Estimates, from a fitted model

ML-estimated bulk modulus [GPa]:
Mn0.144Zn0.816Cu0.03Pb0.01CO3: 107
Ag3Te2Rh: 68
Ba2.7Cu0.3MoNbO8.5: 94
WPd3 intermetallic: 235
Ce7IrO16 [P-1]: 195
Cu(BrO3)2 [#4]: 22.6
Nd0.97Gd0.03B2C2: 124
Ba3CaF8 (barium calcium fluoride): 62
Ta5N4.8Na1.2: 252
RuTaSe4 (ruthenium tantalum selenide): 52
Dy0.02Er0.98CI: 37.9
NdB3.92N0.08: 178
Ba5HP3: 32.4
SiNF: 69
Cs0.83Fe1.72Se1.25S0.75: 24.5
Tl2C4O11: 29.4
GaRuClO3: 54
Eu0.25Sr0.75SiBi3: 40.9
Ca0.032Na0.98Mg0.02Al0.968Si2O6: 136
Dy4Mo4P4H10O15: 64
V5CSe6S: 88
Ni2CdSbO6: 175
SiPdSe: 112
YbMn: 39.8
Ti2IrC (titanium iridium carbide) [#194]: 227
Cs2CoH4 (cesium cobalt hydride): 13.4
CaCrPt2O6 (calcium chromium platinum oxide): 162
NaLi0.85K0.15Si2H4O7: 43.1
Sn(WO4)2 [#198]: 74
Cr0.7Sc0.3 [Fm-3m]: 122
Al0.8Fe0.2F3 (aluminum iron fluoride): 61
BaN (barium nitride): 32.2